Rb5LiU2MnBr16 (P-1) by ML-r2SCAN+U+rVV10 -> energy of the next same-spin conduction band above the lowest conduction band 0.0 eV
Ba3Ca4Al6Zn30Pd4 (P2/m) by ML-DFT-r2SCAN -> 650 nm reflectance 67 %